Estimates, from a fitted model

Columns: ML-estimated volume per atom [Å³]; ML-estimated Young modulus [GPa]; ML-estimated Debye temperature Θ_D [K]; ML-estimated formation enthalpy [eV/atom]; ML-estimated compression modulus [GPa]
Ca₂MgSbN: 20.8 120 410 -1.10 67
AsH₂NF₂: 11.95 21 240 -1.06 13.2
Fe₂P₃: 12.58 320 700 -0.46 168
Mg₂₃Tb₆: 25.0 52 290 -0.08 41.4
Na3Y3CrCl4O7: 17.42 58 320 -2.74 51
NaBi₃O₅: 16.78 57 220 -1.35 38.8
GaH₇Ir₃Se₂: 11.30 74 250 -0.19 71
Sc₀.₃Tb₀.₇: 29.8 60 200 -0.08 43.0
H₄TaN₃: 9.45 53 320 -0.41 35.5
GaPd₃S₂: 16.48 80 230 -0.53 115
RbCs₂WF₆: 20.7 33 190 -2.83 33.5
CsMnC3O3Cl3: 22.4 18 180 -1.23 13.5
triclinic C₇H₉W₃O₂ [P1̄, #2]: 10.15 40 290 -0.19 26.8
YbTiGe₂: 18.59 140 320 -0.74 100
Rb(SiSe2)2: 28.9 22 160 -0.86 16.2
KNaSeO₄: 15.70 43 320 -1.61 31.3